Machine-learning estimates, not calculations

Formula  Method  Work of separation [J/m2]
tetragonal FePt(001) grown on tetragonal TaP(001)  ML-estimated r²SCAN+rVV10  4.7